Si1−xGex (x = 0.96875)/Si1−xGex (x = 0.25) heterostructure on Si0.34375Ge0.65625(001) by ML-HSE06+SOC (remark: this method failed a lab check) → VBM of Si0.03125Ge0.96875 relative to Si0.75Ge0.25 0.56 eV
PbGe2O6 in P21212 by ML-hybrid DFT (HSE06) → estimated energy band gap 1.95 eV
La3CuAu intermetallic in Cmcm by ML-DFT (r2SCAN) → formation energy from the elements -0.38 eV/atom
film of perovskite NdScO3(100) on cubic Ge(110) by ML-r2SCAN+rVV10 (remark: this method failed a lab check) → work of separation per unit area 1.38 J/m^2
LaMg3Sb3 in R-3 by ML-r2SCAN and r2SCAN+rVV10 → optical dielectric constant 10.6
scandium titanium nitride ScTiN2 in R-3m by ML-DFT (r2SCAN) → resistivity ρ at 300 K 16.0 μΩ-cm
Sr3ScIn12Fe2 in I222, (123) surface by ML-DFT (r2SCAN) → surface energy σ 0.67 J/m^2
LiU2Cu2AuCl16 in P-1 by ML-r2SCAN+rVV10 → estimated energy band gap 0.59 eV
P in Cmce, O on P's site, in the growth that favours it most by ML-r2SCAN+rVV10 with HSE06 band edges (remark: further charges may be stable) → defect formation energy with EF halfway between the VBM and CBM 2.06 eV
La4RhSi in P4/mcc by ML-DFT (r2SCAN) → plasma frequency ωp 2.37 eV
1L Bi2Te3 supported on PdTe2 by ML-r2SCAN+rVV10 → ideal work of separation (unrelaxed) 0.30 J/m^2
fluorite ThO2(111)/cubic CuI(110) heterojunction, coincidence cell 2 by ML-r2SCAN+rVV10 with HSE06 band edges → VBM of ThO2 relative to CuI -2.33 eV
iron magnesium aluminum silicide Fe8Mg2Al9Si in P4/m by ML-DFT (r2SCAN) → formation energy from the elements -0.18 eV/atom
In0.5625Ga0.4375As/InAs0.1875P0.75Sb0.0625 on InP(001) by ML-HSE06+SOC (remark: this method failed a lab check) → CBM of InAs0.1875P0.75Sb0.0625 relative to In0.5625Ga0.4375As 0.18 eV
PbW2HfO9 in P21, W on Hf's site by ML-hybrid DFT (HSE06) (remark: further charges may be stable) → (0/+) defect level above the top of the valence band 3.35 eV
NaTa2O2(PO4)(P2O7) in P-1 by ML-r2SCAN+U → hole effective mass mp* 7.5 m_e